These calculated values have been blurred a little, so none is exact.

For the energy relative to the main interface site (in place of Si, in the second atomic layer of Si) of Te in place of Ge or Si at the interface of Si0.75Ge0.25 on Si(001) (1.69×10¹⁴ per cm²) (remark: the alloy is an ordered stand-in), approximate r2SCAN yields 0.06 eV.
The short answer is that the approximate HSE06 energy relative to the main interface site (in place of Ga, in the interior of In0.5Ga0.5As) for Cd in place of Al, Ga or In at the interface of In0.5Al0.5As on In0.5Ga0.5As(001) (1.44×10¹⁴ per cm²) is -0.02 eV.
Method: approximate HSE06; property: energy relative to the main interface site (in place of Si, in the interior of Si); structure: a substitutional B impurity (Ge or Si site) at the Si0.75Ge0.25-on-Si(110) interface (sheet concentration of 1.19×10¹⁴ atoms/cm²) (remark: the alloy is an ordered stand-in); value: 0.1 eV.
In the approximate r2SCAN description of the oxygen interstitial defect at the interface formed by GaAs on the (001) face of germanium (sheet concentration of 1.55×10¹⁴ atoms/cm²) (remark: a nearly equal site gives another shift), the energy relative to the main interface site (as an interstitial, in the interior of Ge) is 0.12 eV.
Checked the approximate r2SCAN energy relative to the main interface site (in place of Ga, in the fourth atomic layer of GaAs) for the Fe-for-Al or Fe-for-Ga substitution at the heterointerface of Al0.5Ga0.5As on (001)-oriented GaAs (sheet concentration of 1.56×10¹⁴ atoms/cm²) and got 0.03 eV.
The energy relative to the main interface site (in place of Si, in the sixth atomic layer of Si) for tellurium substituted for germanium or silicon at the interface of Ge grown on Si(001) (sheet concentration of 1.69×10¹⁴ atoms/cm²), according to approximate r2SCAN, is about -0.06 eV.
Applied to antimony substituted for nitrogen at the interface of In0.25Ga0.75N grown on GaN(0001) (sheet concentration of 2.85×10¹⁴ atoms/cm²), approximate HSE06 gives the energy relative to the main interface site (in place of N, in the interior of GaN) as about 0.58 eV.
When a substitutional Al impurity (Ge or Si site) at the Si0.5Ge0.5-on-Si(110) interface (sheet concentration of 1.19×10¹⁴ atoms/cm²) (remark: the alloy is an ordered stand-in) is treated with approximate r2SCAN, the energy relative to the main interface site (in place of Si, in the third atomic layer of Si) is about 0.28 eV.
With exchange and correlation described by approximate r2SCAN, the energy relative to the main interface site (as an interstitial, in the interior of Si) for F as an interstitial at the interface of Si0.5Ge0.5 on Si(110) (1.19×10¹⁴ per cm²) (remark: the alloy is an ordered stand-in) is 0.10 eV.
Here the energy relative to the main interface site (in place of Ga, in the interior of GaAs) for the Si-for-Ga or Si-for-In substitution at the heterointerface of In0.25Ga0.75As on (001)-oriented GaAs (sheet concentration of 1.56×10¹⁴ atoms/cm²) is given by approximate HSE06 as about 0.05 eV.
In this work, the energy relative to the main interface site (in place of Ge, in the second atomic layer of Si0.75Ge0.25) for the bromine interstitial defect at the interface formed by Si0.75Ge0.25 on the (110) face of silicon (sheet concentration of 1.19×10¹⁴ atoms/cm²) (remark: another sort of site lies lower; the alloy is an ordered stand-in) at the approximate r2SCAN level is -0.24 eV.
Modelling aluminum substituted for germanium or silicon at the interface of Ge grown on Si(001) (sheet concentration of 1.69×10¹⁴ atoms/cm²) with approximate r2SCAN, one finds that the energy relative to the main interface site (in place of Si, in the second atomic layer of Si) is 0.55 eV.
Note on a substitutional Mg impurity (Ge or Si site) at the Si0.5Ge0.5-on-Si(110) interface (sheet concentration of 1.19×10¹⁴ atoms/cm²) (remark: another sort of site lies lower; the alloy is an ordered stand-in): energy relative to the main interface site (in place of Si, in the interior of Si) with approximate HSE06 is 0.53 eV.
Density functional theory with approximate r2SCAN puts the energy relative to the main interface site (as an interstitial, in the interior of Ge) for Br as an interstitial at the interface of GaAs on Ge(110) (1.46×10¹⁴ per cm²) (remark: another sort of site lies lower) at about 0.30 eV.
Q: What is the approximate r2SCAN energy relative to the main interface site (in place of P, in the second atomic layer of InP) for the O-for-As or O-for-P substitution at the heterointerface of In0.5Ga0.5As on (001)-oriented InP (sheet concentration of 1.43×10¹⁴ atoms/cm²)? A: -0.08 eV.
Based on approximate r2SCAN, the energy relative to the main interface site (in place of P, in the interior of In0.5Ga0.5P) for antimony substituted for phosphorus at the interface of In0.5Al0.5P grown on In0.5Ga0.5P(001) (sheet concentration of 1.55×10¹⁴ atoms/cm²) is estimated at about 0.0 eV.
